crystal, symmetry, system, theory, remark, result
Pb3SrBi2O9, P-3m1, -, ML-r²SCAN shifted to the HSE06 gap, -, onset of direct absorption at 10 per μm 1.87 eV
CaPd2Ag4, P4_2/mnm, -, ML-DFT (r2SCAN), -, reflectance (550 nm) 56.4 %
WIrGa2, P4/mmm, -, ML-DFT (r2SCAN), -, magnetisation 0.033 T
Pu2TiSi4As3C2O21, Pmc21, at 300 K, ML-r²SCAN+U, -, lattice thermal conductivity in 100 nm grains 1.79 W/(m K)
CaAl2(SeO3)4, P-1, -, ML-DFT (r2SCAN), -, transverse sound speed 3.23 km/s
RaSbO2F, P-1, -, ML-DFT (r2SCAN), -, distance to the next conduction band 0.47 eV
K5Li4Sc4S36, P-1, -, ML-hybrid DFT (HSE06), -, estimated band gap with spin-orbit coupling 2.13 eV
Cs2TcICl5, I4mm, -, ML-r²SCAN+rVV10, -, hole density of states mass 3.85 m_e
KPrSnTeN2, P3m1, -, ML-r²SCAN+rVV10, 4f moments left out, net moment 0.000 μB per atom
Ca4As2Te, Fd-3m, at a temperature of 300 K, ML-r²SCAN+rVV10, -, lattice thermal diffusivity 2.63 mm²/s
KUSnO5, C2/c, -, ML-r²SCAN+U, -, estimated least direct gap 2.33 eV
Li5Pt5Rh5Ca2In3, C2, -, ML-r²SCAN+rVV10, -, cohesive energy 4.56 eV/atom